Rough figures, taken from calculations and perturbed at random

Si, Si-site In with an adjacent Si vacancy carrying total charge -1, diamond-cubic | approximate HSE06 (remark: In r2SCAN, at the lowest form, the triplet lies only +0.02 eV from the closed shell before it relaxes, and it has a path only in the smaller cell) | hopping barrier for long-range diffusion (in all three dimensions): 2.43 eV
wurtzite GaN, complex of O substituting for N and Si on the Ga sublattice at nearest-neighbour separation | approximate HSE06 | ε(+2/0) above the valence band maximum: 3.09 eV
4H-SiC, C_Si substitutional defect directly beside Al at a site normally held by Si | approximate HSE06 | binding energy (positive if they attract) (Al_Si(0) + C_Si(0) → Al_Si–C_Si(0)): 0.03 eV
sapphire (Al2O3), La in place of one Al atom next to a Cu_i interstitial | approximate HSE06 | binding energy (attraction positive) for La_Al(0) + Cu_i(+3) → La_Al–Cu_i(+3): 0.54 eV
bcc Ta, B_int | approximate r2SCAN | long-range migration barrier (in all three dimensions): 1.31 eV
alpha-quartz SiO2 (P3221), complex of S occupying one O site and C on the Si sublattice at nearest-neighbour separation | approximate HSE06 (remark: C_Si–S_O can rearrange into a lower defect) | binding energy (Fermi level at mid-gap): 1.05 eV
wurtzite AlN (P63mc), B_Al substitutional defect as a nearest neighbour of Hf on the Al sublattice | approximate HSE06 | fixed-charge binding energy for B_Al(0) + Hf_Al(0) → B_Al–Hf_Al(0): 0.71 eV
bixbyite In2O3, nearest-neighbour configuration of the Mo-on-In substitution and Zr at a site normally held by In | approximate HSE06 | binding energy (positive if they attract) (Mo_In(+1) + Zr_In(+1) → Mo_In–Zr_In(+2)): -0.05 eV
SiGe, ordered as zinc blende (the real alloy is random), P substituting for Ge in the first coordination shell of the C-on-Si substitution | approximate HSE06 (remark: C_Si–P_Ge(0) can rearrange into a lower defect; C_Si(0) can rearrange into a lower defect) | binding energy of the neutral pair: 0.25 eV
monoclinic HfO2 (P21/c), Mg_Hf-Sn_Hf pair | approximate HSE06 | charge transition level (0/-2) below the conduction band minimum: 4.1 eV
Ge-I, V_Ge-V_Ge complex | approximate HSE06 (remark: v_Ge–v_Ge(0) may not be converged) | binding energy (positive if they attract) (between neutral defects): 1.91 eV
zircon (ZrSiO4), complex of substitutional La on the Zr sublattice and N on the O site | approximate HSE06 | association energy for La_Zr(-1) + N_O(-1) → La_Zr–N_O(-2): -0.62 eV
zinc-blende GaAs (F-43m), N at a site normally held by As as a nearest neighbour of substitutional Ga on the As site | approximate HSE06 | ε(+1/0) referenced to the valence band edge: 0.03 eV
Hf0.5Zr0.5O2 in hafnia's polar orthorhombic form, with Hf and Zr in alternate (001) planes, Ta substituting for Hf beside La substituting for Hf | approximate HSE06 | charge-conserving binding energy for La_Hf(-1) + Ta_Hf(0) → La_Hf–Ta_Hf(-1): 0.22 eV
monoclinic Ga2O3, complex of substitutional Ca on the Ga sublattice and Sn on the Ga site | approximate HSE06 | charge-neutral pair binding energy: 4.28 eV
anatase TiO2, nearest-neighbor pair of N at an O site and substitutional F on the O sublattice | approximate HSE06 (remark: F_O–N_O(+8) may not be converged; F_O–N_O(+6) has rearranged away from the named sites; F_O–N_O(+6) may not be converged) | E_C − ε(+8/+6): 3.38 eV
InGaZnO4 (P2/m), W on In's site next to interstitial H, an ordered alloy | approximate HSE06 | thermodynamic +3/+2 level above the valence band: 2.11 eV
monoclinic ZrO2, nearest-neighbour configuration of Si occupying one Zr site and substitutional Al on the Zr site | approximate HSE06 | ε(0/-1) − E_V: 1.36 eV
GeO2, Si in interstitial configuration carrying total charge 0, α-quartz | approximate HSE06 (remark: r2SCAN's barrier changed by +0.45 eV from the smaller supercell to the larger, so it may not be converged in the cell's size; In r2SCAN a form with the displaced host atom further from the guest, or the host further rearranged, lies up to 0.1 eV below the lowest compact form; At the highest saddle the closed shell isn't the lowest electronic state) | migration barrier (in all three dimensions): 3.74 eV
B3 AlAs, Te on As's site next to a vacancy of Al | approximate HSE06 (remark: v_Al can rearrange into a lower defect) | complex binding energy, Te_As(+1) + v_Al(-3) → Te_As–v_Al(-2): 1.9 eV
InP, +2 state of mobile interstitial Ge, zinc-blende | approximate HSE06 | migration barrier (in all three dimensions): 1.03 eV
α-CaF2, extra H atom between lattice sites paired with the Ca vacancy at nearest-neighbour distance | approximate HSE06 | transition level above valence band (0/-1): 1.38 eV
zircon-type HfSiO4, B at a Si site | approximate HSE06 | transition level above valence band (+1/0): 1.07 eV
2H-MoS2 (P63/mmc), 1NN complex of the N_S substitutional defect with a single Mo vacancy | approximate HSE06 (remark: N_S–v_Mo can rearrange into a lower defect) | Fermi-level-dependent binding energy at the valence band's top: 0.39 eV